The ML-estimated relative permittivity of K2Ge2Sb4Pb2S13 is on the order of 73.